Compound	Space group	System	Theory	Remark	Result
bilayer OsBr2	-	-	ML-r2SCAN+rVV10	this method failed a lab check	work of separation W_sep 0.257 J/m²
C₉H₂₀N₄	No. 1	-	ML-r2SCAN+rVV10	-	hole effective mass 5.9 m_e
magnesium in copper at 650 K	-	-	ML-DFT-r2SCAN	-	free energy of solute segregation to grain boundaries -0.46 eV
CaSbAsO₆	No. 2	-	ML-DFT-r2SCAN	-	modulus of rigidity (G) 61 GPa
Hf₃Co₂O₈	No. 2	T = 300 K	ML-r2SCAN+U	-	isotope-pure lattice thermal conductivity (LTC) 5.0 W/(m K)
CaMg₅Ni₅Ag₆	No. 13	-	ML-DFT-r2SCAN	-	E_f -0.10 eV/atom
SmOsSi₃	No. 107	-	ML-DFT-r2SCAN	-	bulk resistivity at room temperature 28.7 uOhm cm
La₃Ta₄Ga₄	No. 71	(0 1 1) facet	ML-RPBE	-	RPBE adsorption energy of H -0.83 eV
HfS₂ monolayer in contact with AuIn₂(111)	-	-	ML-r2SCAN+rVV10	-	W_ad (unrelaxed) 0.50 J/m²
OsB2 on InAlAs2(110)	-	-	ML-r2SCAN with HSE06 band edges	this method failed a lab check	Schottky barrier to the conduction band 0.34 eV
GaSe monolayer in contact with ZrTe₂	-	-	ML-r2SCAN+rVV10	-	W_ad (unrelaxed) 0.24 J/m²
C13H13Cl2CuN3OS	P-1	P on S's site, in the growth that favours it most	ML-r2SCAN with HSE06 band edges	further charges may be stable	midgap formation energy 3.61 eV